Surrogate-model predictions

At the ML-r²SCAN+rVV10 level, the barium fluoride (111)/RbLaSe2(0001) interface shows a work of separation per unit area of 0.19 J/m^2.

At the ML-r²SCAN+rVV10 level, the Nb2AlC(0001)/titanium diboride (0001) interface shows a work of separation per unit area of 8.2 J/m^2.

At the ML-r²SCAN+rVV10 level, P4/mmm TiAl(110) on I-42d ZnSnAs2(110) (remark: this method failed a lab check: work of separation) shows a work of separation per unit area of 1.96 J/m^2.

At the ML-r²SCAN+rVV10 level, the LiPd(0001)/vanadium nitride (100) interface shows a work of separation per unit area of 1.88 J/m^2.

According to ML-r²SCAN+rVV10, lithium(110) on top of Ta-terminated tungsten carbide-type tantalum nitride (10−11) (remark: this method has passed no lab check, and failed one on pairs that react) has an interface separation energy of 2.13 J/m^2.

At the ML-r²SCAN+rVV10 level, the niobium(110)/molybdenum phosphide (10-11) interface shows a work of separation per unit area of 4.56 J/m^2.

At the ML-r²SCAN+rVV10 level, the YGe3(010)/Pt3Si(11-1) interface shows a work of separation per unit area of 3.17 J/m^2.

According to ML-r²SCAN+rVV10, P-3m1 Sc2C(01-11) on P-3m1 SrMg2As2(10-11) (remark: this method failed a lab check: work of separation) has a work of separation per unit area of 1.04 J/m^2.

At the ML-r²SCAN+rVV10 level, the yttrium tetraboride (100)/AlTi4N3(0001) interface shows a work of separation per unit area of 3.07 J/m^2.

At the ML-r²SCAN+rVV10 level, Pm-3m Ti3AlN(110) on Pm-3m YZn(110) shows a work of separation per unit area of 3.02 J/m^2.

According to ML-r²SCAN+rVV10, lead(111) on top of β-silicon nitride-type silicon nitride (10−10) (remark: this method failed its lab check) has an interface separation energy of 0.7 J/m^2.

According to ML-r²SCAN+rVV10, the CuAu3(110)/potassium magnesium fluoride (110) interface (remark: this method failed a lab check: work of separation) has a work of separation per unit area of 0.78 J/m^2.

At the ML-r²SCAN+rVV10 level, the ditantalum silicide (101)/Th2N2Te(102) interface (remark: this method failed a lab check: work of separation) shows a work of separation per unit area of 1.67 J/m^2.

According to ML-r²SCAN+rVV10, the diiron boride (001)/tungsten trioxide (001) interface (remark: this method failed a lab check: work of separation) has a work of separation per unit area of 1.35 J/m^2.

According to ML-r²SCAN+rVV10, the copper monotelluride (001)/lithium hexafluorozirconate (20-21) interface (remark: this method failed a lab check: work of separation) has a work of separation per unit area of 0.14 J/m^2.

At the ML-r²SCAN+rVV10 level, P63/mcm Nb5N6(10-10) on Fm-3m Au(111) shows a work of separation per unit area of 2.71 J/m^2.